# Values estimated by a neural network

| compound | symmetry | method | remark | result |
|---|---|---|---|---|
| C₁₆H₂₂N₄NiO₁₀S₂ | P-1 | ML-r2SCAN+rVV10 | - | shear modulus G 9.7 GPa |
| Li₂TiF₆ | P4₂/mnm | ML-r2SCAN | - | average lattice thermal conductivity κL at 300 K without isotope scattering (Boltzmann transport equation, r2SCAN) 2.65 W m⁻¹ K⁻¹ |
| (100)-oriented NbMo₂N₃ surface | Pmn2₁ | an ML model of the study of adsorption in HSE06 (starting from r2SCAN's structures) | - | HSE06 adsorption energy of CO -1.97 eV |
| a-(Ta₂O₅)₀.₄₈₆(Bi₂O₃)₀.₃₁₅(TiO₂)₀.₁₉₈ | - | ML-r2SCAN+rVV10 | a learned potential made the glass | formation energy per atom (E_form) -2.60 eV/atom |
| Ta₄Nb₈Cu₂HgO₃₂ | C2/c | ML-r2SCAN | - | effective hole mass 12.3 m_0 |
| CaZr₄S₈ | R-3m | ML-HSE06 | - | predicted VBM–CBM gap 0.00 eV |
| ScPtZr₂ | Cmcm | ML-r2SCAN | - | direction-averaged coefficient of linear thermal expansion (CLTE) at 300 K 8.6 ×10⁻⁶ K⁻¹ |
| Ca₂MgHgS₄ | I-42m | ML-r2SCAN+rVV10 | - | average lattice thermal conductivity κL at 300 K without isotope scattering (Boltzmann transport equation, r2SCAN) 1.85 W m⁻¹ K⁻¹ |
| Ce₃MgIr₈ | R3m | ML-r2SCAN | - | Drude plasma frequency 2.12 eV |
| Tl₂Ag₄Ge₃As₃Pt₆Se₁₀ | P2₁ | ML-r2SCAN | - | Drude plasma frequency 1.67 eV |
| orthorhombic V₂C (110) with a wurtz-stannite Cu₂CdSiS₄ (010) overlayer | - | ML-r2SCAN+rVV10 | this method failed a lab check | separation work 2.90 J/m² |
| CdAlSnO₄(OH) | P2₁/c | ML-r2SCAN | - | electronic dielectric constant 3.68 |